Predictions of a model fitted to DFT.

ML-GGA-PBEsol predicts that the (103) surface plane of ZrPd₂ (No. 139) has a work function of 4.16 eV.
ML-r²SCAN predicts that the (151) surface of Y2Ni2Au (Cmmm) has a work function of 3.37 eV.
ML-r2SCAN+rVV10 predicts that the (110) surface plane of Pd₄La₃Ge₄ (No. 71) has a work function of 3.45 eV.
ML-r²SCAN predicts that the (110) surface plane of MnCo₂N₃ (No. 9) has a work function of 4.92 eV.